{"formula": "Y₈SiB₃", "sg": "No. 123", "xc": "ML-r2SCAN meta-GGA", "C12 [GPa]": 34}
{"formula": "CaMn₄C₄", "sg": "No. 87", "xc": "ML-r2SCAN meta-GGA", "C12 [GPa]": 99}
{"formula": "Hf3C4", "sg": "P4/mnc", "xc": "ML-r2SCAN meta-GGA", "C12 [GPa]": 136}
{"formula": "LaIrAu", "sg": "C2/m", "xc": "ML-r2SCAN meta-GGA", "C12 [GPa]": 92}
{"formula": "Sn₄W₃Mg₂", "sg": "No. 12", "xc": "ML-r2SCAN meta-GGA", "C12 [GPa]": 72}
{"formula": "La₂TiSi₂", "sg": "No. 127", "xc": "ML-r2SCAN meta-GGA", "C12 [GPa]": 44}
{"formula": "Lu₂Be₃GeP₇N₁₇", "sg": "No. 2", "xc": "ML-r2SCAN meta-GGA", "C12 [GPa]": 103}
{"formula": "Gd₆YScO₁₂", "sg": "No. 43", "xc": "ML-r2SCAN meta-GGA", "C12 [GPa]": 109}
{"formula": "Sc3ReO8", "sg": "R3m", "xc": "ML-r²SCAN+rVV10", "C12 [GPa]": 117}
{"formula": "Hf₆C₅O", "sg": "No. 12", "xc": "ML-r2SCAN meta-GGA", "C12 [GPa]": 116}
{"formula": "Y₂ReAl₃", "sg": "No. 166", "xc": "ML-r2SCAN meta-GGA", "C12 [GPa]": 58}
{"formula": "MnAsS₄", "sg": "No. 12", "xc": "ML-r²SCAN+rVV10", "C12 [GPa]": 11}
{"formula": "LaBa₂RhPd₂Sn₃", "sg": "No. 99", "xc": "ML-r2SCAN meta-GGA", "C12 [GPa]": 45}
{"formula": "CaCu₄Ge₂", "sg": "No. 136", "xc": "ML-r2SCAN meta-GGA", "C12 [GPa]": 70}
{"formula": "V3Ga3Mo2W4O18", "sg": "I222", "xc": "ML-r²SCAN+U", "C12 [GPa]": 140}
{"formula": "Co6Ni5Pd8", "sg": "I-42m", "xc": "ML-r2SCAN meta-GGA", "C12 [GPa]": 132}
{"formula": "SrMg7Ga16TeSe7S24", "sg": "P-3c1", "xc": "ML-r2SCAN meta-GGA", "C12 [GPa]": 33}
{"formula": "HfOs₃B₂", "sg": "No. 191", "xc": "ML-r2SCAN meta-GGA", "C12 [GPa]": 211}
{"formula": "Ca5Bi3F", "sg": "I4/mcm", "xc": "ML-r2SCAN meta-GGA", "C12 [GPa]": 20}
{"formula": "BiRhO₃", "sg": "No. 160", "xc": "ML-PBEsol+U", "C12 [GPa]": 115}
{"formula": "Ca₃Pd₆Pb₂", "sg": "No. 229", "xc": "ML-r2SCAN meta-GGA", "C12 [GPa]": 59}
{"formula": "TaGa₁₂Cu₂", "sg": "No. 62", "xc": "ML-r2SCAN meta-GGA", "C12 [GPa]": 59}
{"formula": "LaMgPb", "sg": "No. 193", "xc": "ML-r2SCAN meta-GGA", "C12 [GPa]": 32}
{"formula": "AcZn₃SnB₃H₄O₁₂", "sg": "No. 73", "xc": "ML-r²SCAN+U", "C12 [GPa]": 70}